1. orthorhombic HfZr₂VCr₃Rh₁₃ (space group Cmcm, #63): ML-r2SCAN meta-GGA predicted energy gap 0.00 eV
2. orthorhombic CdAlSbSe (space group Pca2₁, #29): ML-HSE06 hybrid DFT predicted energy gap 1.80 eV
3. rhombohedral Sr₅Ta₃Ag₈Pt₂ (space group R3̄, #148): ML-r2SCAN meta-GGA (remark: without LO-TO splitting) ω_max(Γ) 205 cm⁻¹
4. MgTe₂(110) (Pa3̄) on AlInN₂(100) (Pmc2₁) [wurtzite (11-20)]: ML-r2SCAN+rVV10 with HSE06 band edges VBM of the film relative to the substrate 1.14 eV
5. hexagonal Ti₃Mo₃Ge₂Ga (space group P6̄2m, #189): ML-r2SCAN meta-GGA resistivity ρ at 300 K 118 micro-ohm cm
6. Ta₄AlC₃(0001) (P6₃/mmc) on top of ZnSe(110) (F4̄3m): ML-r2SCAN+rVV10 with HSE06 band edges (remark: this method failed a lab check) n-SBH 0.13 eV
7. Ta (space group Im-3m), dilute P solute: ML-r2SCAN meta-GGA solution energy referenced to the solute's elemental chemical potential -0.73 eV
8. Au(100)/ZrS₃ monolayer contact: ML-r2SCAN+rVV10 unrelaxed work of adhesion 0.63 J/m^2